Estimated by a model fitted to DFT

{"formula": "BaMoO3 (100)/YRh2 (100) interface", "xc": "estimated r2SCAN+rVV10", "work of separation W_sep [J m-2]": 2.44}
{"formula": "osmium (10-10)/platinum monogermanide (001) interface", "xc": "estimated r2SCAN+rVV10", "work of separation W_sep [J m-2]": 3.54}